Rough figures, taken from calculations and perturbed at random

{"compound": "diamond cubic Si", "space_group": "Fd-3m", "system": "interstitial Li atom as a nearest neighbour of Zn substituting for Si", "method": "approximate HSE06", "charge-conserving binding energy for Zn_Si(-2) + Li_i(+1) → Zn_Si–Li_i(-1) [eV]": 0.97}
{"compound": "4H-SiC", "system": "substitutional As on the Si site paired with the P-on-C substitution at nearest-neighbour distance", "method": "approximate HSE06", "remark": "As_Si–P_C(+2) can rearrange into a lower defect", "binding energy (positive if they attract) (As_Si(+1) + P_C(+1) → As_Si–P_C(+2)) [eV]": -0.68}